According to ML-DFT-r2SCAN, In2Rh3Ni (P4/mmm, tetragonal) has a spin polarisation of current of 45 %.
According to ML-DFT-r2SCAN, WFe4Sn (C2/m) has a spin polarisation of current of 25 %.
According to ML-DFT-r2SCAN, VRhLiS4 (Imma, orthorhombic) has a spin polarisation of current of 96 %.
At the ML-DFT-r2SCAN level, CoMnN (P-62m, hexagonal) shows a spin polarisation of current of 12 %.
At the ML-DFT-r2SCAN level, Tl12CrMg3 (P4/mmm, tetragonal) shows a spin polarisation of current of 1 %.
According to ML-DFT-r2SCAN, Ga3PdNi4La2 (P-4m2, tetragonal) has a spin polarisation of current of 11 %.
At the ML-DFT-r2SCAN level, Mn21Tm2B6 (Fm-3m, cubic) (remark: 4f moments left out) shows a spin polarisation of current of 9 %.
According to ML-DFT-r2SCAN, Co3Si (I4/mmm, tetragonal) has a spin polarisation of current of 67 %.
At the ML-r²SCAN+rVV10 level, Ni2Ba2Ge (R-3m, rhombohedral) shows a spin polarisation of current of 2 %.
According to ML-r²SCAN+rVV10, CrVTi3Se10 (R3m, rhombohedral) has a spin polarisation of current of -5 %.
According to ML-DFT-r2SCAN, Pd2Gd (Fd-3m, cubic) has a spin polarisation of current of 0 %.
According to ML-DFT-r2SCAN, Ru3Co8Fe4 (P6/mmm, hexagonal) has a spin polarisation of current of 36 %.
At the ML-DFT-r2SCAN level, V10ZrSi2 (Immm, orthorhombic) shows a spin polarisation of current of -2 %.
At the ML-r²SCAN+U level, Ta4IrIn4O12 (Cm, monoclinic) shows a spin polarisation of current of -24 %.
According to ML-DFT-r2SCAN, Ga2Pt4Ni3 (C2/m, monoclinic) has a spin polarisation of current of 54 %.
According to ML-DFT-r2SCAN, Fe5Sb (P4/mmm, tetragonal) has a spin polarisation of current of 63 %.
At the ML-r²SCAN+rVV10 level, NpSe2 (P4/nmm, tetragonal) shows a spin polarisation of current of -14 %.
According to ML-DFT-r2SCAN, CoSc6As2 (Imm2, orthorhombic) has a spin polarisation of current of 42 %.
According to ML-DFT-r2SCAN, V4CoMg5 (P4/mmm, tetragonal) has a spin polarisation of current of 12 %.
At the ML-DFT-r2SCAN level, Al2RhV3 (P4mm, tetragonal) shows a spin polarisation of current of -2 %.
At the ML-DFT-r2SCAN level, Sc4CoCuGe4W (Cm, monoclinic) shows a spin polarisation of current of 5 %.
According to ML-DFT-r2SCAN, Rh15Pt7Ni3Ta20 (P-3m1, trigonal) has a spin polarisation of current of 0 %.
According to ML-DFT-r2SCAN, MnFe8Rh3 (R3m, rhombohedral) has a spin polarisation of current of 60 %.
At the ML-DFT-r2SCAN level, Ga12Fe4Yb (Im-3, cubic) shows a spin polarisation of current of 27 %.
According to ML-DFT-r2SCAN, La6Mn3PtC13 (Ibam) has a spin polarisation of current of 6 %.
At the ML-DFT-r2SCAN level, Au3Cu9Ga12Zr (Pm, monoclinic) shows a spin polarisation of current of 8 %.
At the ML-DFT-r2SCAN level, Sc2Cu3Ge (C2) shows a spin polarisation of current of 3 %.
At the ML-r²SCAN+rVV10 level, NiRbCl6 (R-3, rhombohedral) shows a spin polarisation of current of 99 %.
At the ML-DFT-r2SCAN level, Al4Ni15Li (P4/mmm, tetragonal) shows a spin polarisation of current of 16 %.
At the ML-DFT-r2SCAN level, PtNiCo2 (I-4m2, tetragonal) shows a spin polarisation of current of 52 %.
According to ML-DFT-r2SCAN, Al2V2Fe3Si2Ni2Os (Amm2, orthorhombic) has a spin polarisation of current of 16 %.
According to ML-DFT-r2SCAN, Ti12CuSn3 (P4/mmm) has a spin polarisation of current of 4 %.